formula, symmetry, functional, remark, result
monoclinic K2In2Se3, C2/m, ML-r2SCAN+rVV10, -, hole effective mass 0.76 m_e
Al18.7Si13.4Y5.2O62.7 glass, -, ML-r2SCAN, a learned potential made the glass, predicted electronic gap counting tail states 4.49 eV